# Surrogate-model predictions (not simulated directly)

Pt(001)/Sc₂O₃(110); ML-r2SCAN+rVV10 (remark: this method failed a lab check); interface separation energy 1.5 J/m²